Surrogate-model predictions

Within ML-predicted HSE06, Be at a site normally held by Hf and Sr substituting for Hf side by side in monoclinic HfO2 (remark: shallow levels aren't counted) is found to have a thermodynamic charge transition level (-2/-4) from the valence band of 2.41 eV.